BaCu2Ga in P63/mmc by ML-r2SCAN -> plasma energy ħω_p 5.0 eV
Ti4Zr2Ge3C3 in C2/c by ML-r2SCAN -> plasma energy ħω_p 3.7 eV
YPtGa5 in P4/mmm by ML-r2SCAN -> plasma energy ħω_p 5.7 eV
Y8Ni2Ag in Cm by ML-r2SCAN -> plasma energy ħω_p 1.5 eV
ZrGa3SiAg3Pt in Amm2 by ML-r2SCAN -> plasma energy ħω_p 4.1 eV
ZnCu2Te6P4Pd21Ru2 in P-6m2 by ML-r2SCAN -> plasma energy ħω_p 2.8 eV
Mg2Ta5SiGeP2 in C2/m by ML-r2SCAN -> plasma energy ħω_p 2.9 eV
Ba2Ca3In8As5 in Amm2 by ML-r²SCAN+rVV10 -> plasma energy ħω_p 2.7 eV
Y4Ni10Pb6S9 in P4/mmm by ML-r2SCAN -> plasma energy ħω_p 1.9 eV
Na7Sr8Mg9 in P-3m1 by ML-r2SCAN -> plasma energy ħω_p 3.0 eV
RhAu14Pt in Amm2 by ML-r2SCAN -> plasma energy ħω_p 5.3 eV
TiGeTe4 in P2/m by ML-r²SCAN+rVV10, from the Fermi surface -> mean intraband plasma frequency 2.9 eV
Ag3In2 in R-3c by ML-r2SCAN -> plasma energy ħω_p 6.4 eV
Sc6MgMn2 in Immm by ML-r2SCAN -> plasma energy ħω_p 1.4 eV
CuSi in P21/c by ML-r2SCAN -> plasma energy ħω_p 3.1 eV
ScMn2Ga5 in I4/mmm by ML-r2SCAN -> plasma energy ħω_p 3.6 eV
La2Sc14CrMo7 in R3m by ML-r2SCAN -> plasma energy ħω_p 1.6 eV
Ta4Co5NiB2C4 in R-3m by ML-r2SCAN -> plasma energy ħω_p 2.1 eV
LiMg3Sb3 in P21/m by ML-r²SCAN+rVV10 -> plasma energy ħω_p 1.4 eV
Mg3Co2Ga in Fd-3m by ML-r2SCAN -> plasma energy ħω_p 2.2 eV
Zr2Pt9Ge in Cccm by ML-r2SCAN -> plasma energy ħω_p 2.1 eV
Ca5Rh2Au in I4/mcm by ML-r2SCAN -> plasma energy ħω_p 2.5 eV
WIr4In5 in P4/mmm by ML-r2SCAN -> plasma energy ħω_p 4.5 eV
Zn3Hg25Ru2Pt30 in Imm2 by ML-r2SCAN -> plasma energy ħω_p 3.3 eV